Estimates for ideal, clean interfaces

ML-r2SCAN+rVV10 gives the orthorhombic Sb2S3(100)/orthorhombic V2MoO8(010) interface a work of separation of 0.6 J m⁻².
ML-r2SCAN+rVV10 predicts that the rutile IrO2(110)/tetragonal Ta2Se(001) interface has a work of separation of 0.7 J m⁻².